Values estimated by a neural network for materials that may not exist.

When Nd2Ga6Ag2Pd5Pb3 (Cm) is calculated with ML-r2SCAN meta-GGA, the mean imaginary part of the interband dielectric function from 800 to 2500 nm is 46.4.
When SrAu2S4 (I41/a) (at 300 K) is calculated with ML-r2SCAN meta-GGA, the lattice thermal conductivity (k_L) is 8.5 W/m·K.
We ran ML-r2SCAN meta-GGA on Ca5AlSn2 (I4/mcm) and found that its Fermi-level density of states is 0.394 per eV per atom.
We ran ML-r²SCAN+rVV10 and r²SCAN on Sn2Se5 (P1) and found that its maximum longitudinal piezoelectric voltage coefficient is 208 mV m/N.
When RbLi2BiBr6 (R-3) is calculated with ML-r²SCAN+rVV10, the cohesive energy with SOC is 2.75 eV atom⁻¹.
We ran ML-r²SCAN+rVV10 on InGaSeS2 (Cmc21) (at 300 K) and found that its frequency ω at which the normalized cumulative κ_L reaches 50% is 35.9 cm⁻¹.
When P2XeF14 (P-1) is calculated with ML-r²SCAN+SOC, the SOC-induced spin-splitting parameter α (conduction band) is 0.0000 eV Å.
We ran ML-r²SCAN+rVV10 shifted to the HSE06 gap on MoNpCl6 (C2/m) and found that its lowest photon energy with direct absorption coefficient α_dir ≥ 10 μm⁻¹ is 3.46 eV.
When Pt4HgGa3 (Pmm2) is calculated with ML-r2SCAN meta-GGA, the bulk-to-shear modulus ratio is 3.48.
When Au2HfS3 (P-1) is calculated with ML-r²SCAN+rVV10 and r²SCAN, the electron polaron mass is 0.63 m_e.
We ran ML-r²SCAN+rVV10 on Sr2SBr2 (P-3m1) and found that its m_h* (ab plane) is 2.30 m_e.
When Na2CaTiO4 (P21/c) (at 300 K) is calculated with ML-r2SCAN meta-GGA, the median phonon MFP for thermal transport is 19.7 nm.